Estimates, from a fitted model

Columns: ML-estimated electron affinity EA [eV]; ML-estimated Debye temperature [K]
CsPd intermetallic | 1.46, 107
strontium cobalt sulfide SrCo2S4 (space group P2_1/m, no. 11) | 3.75, 311